Machine-learning estimates, not calculations

Task: estimate the surrogate r2SCAN+rVV10 result for the cubic Ca(110)/orthorhombic Ti₃B₄(001) interface.
Answer: ideal work of separation 1.33 J m-2

Task: estimate the surrogate r2SCAN+rVV10 result for the cubic HoTl(100)/SiC(100) [F4̄3m] interface (remark: this method failed a lab check: work of separation).
Answer: ideal work of separation 4.37 J m-2

Q: What does surrogate r2SCAN+rVV10 give for the tetragonal Cr₅B₃(001)/cubic CuBr(100) interface (remark: this method failed a lab check: work of separation)?
A: The ideal work of separation is 2.49 J m-2.

Task: estimate the surrogate r2SCAN+rVV10 result for Fd-3m LaMg2(110) on I-42d AgAlTe2(110) (remark: this method failed a lab check: work of separation).
Answer: ideal work of separation 1.68 J m-2

Q: What does surrogate r2SCAN+rVV10 give for Ce(111) on top of MnP-type NiGe(111) (remark: this method has passed no lab check, and failed one on pairs that react)?
A: The ideal work of separation is 2.87 J m-2.

Q: What does surrogate r2SCAN+rVV10 give for the tetragonal CaHCl(001)/monoclinic Bi₂Se₃O₁₀(110) interface?
A: The ideal work of separation is 0.32 J m-2.

Task: estimate the surrogate r2SCAN+rVV10 result for the MgCu2-type YPt₂(111)/B1 NdTe(100) interface.
Answer: ideal work of separation 2.06 J m-2

Q: What does surrogate r2SCAN+rVV10 give for I4/mmm NbGa3(112) on P6/mmm ZrB2(0001)?
A: The ideal work of separation is 3.93 J m-2.

Task: estimate the surrogate r2SCAN+rVV10 result for the orthorhombic Ba₃P₄(010)/cubic Ge(110) interface.
Answer: ideal work of separation 1.18 J m-2

Task: estimate the surrogate r2SCAN+rVV10 result for the orthorhombic Cu₂GeTe₃(010)/MgCu2-type YNi₂(110) interface.
Answer: ideal work of separation 2.47 J m-2

Task: estimate the surrogate r2SCAN+rVV10 result for the tetragonal HfSiS(001)/cubic ZrO₂(111) interface (remark: this method failed a lab check: work of separation).
Answer: ideal work of separation 0.37 J m-2

Q: What does surrogate r2SCAN+rVV10 give for the body-centered cubic Na(100)/monoclinic As₂S₃(010) interface (remark: this method failed a lab check: work of separation)?
A: The ideal work of separation is 1.28 J m-2.

Task: estimate the surrogate r2SCAN+rVV10 result for the tetragonal AlInP₂(112) [zincblende (110)]/orthorhombic perovskite YScO₃(001) interface.
Answer: ideal work of separation 1.82 J m-2

Task: estimate the surrogate r2SCAN+rVV10 result for the tetragonal Y₂BiO₂(103)/tetragonal MoB(001) interface.
Answer: ideal work of separation 1.82 J m-2

Q: What does surrogate r2SCAN+rVV10 give for the cubic Mo₃Ga(100)/tetragonal ZnGa₂Se₄(100) interface (remark: this method failed a lab check: work of separation)?
A: The ideal work of separation is 2.06 J m-2.

Q: What does surrogate r2SCAN+rVV10 give for C2/m TiO(20-1) on I41/amd ThCl4(001) (remark: this method failed a lab check: work of separation)?
A: The ideal work of separation is 0.8 J m-2.